Machine-learning estimates, not calculations

P63/mmc Dy(0001) on Pm-3n V3Sn(111) / ML-r²SCAN+rVV10 / work of separation W_sep: 3.28 J m-2